crystal, method, remark, formation energy per atom (ΔEf) [eV/atom]
amorphous Se27Ge10S63, ML-r2SCAN+D3, a learned potential made the glass, -0.02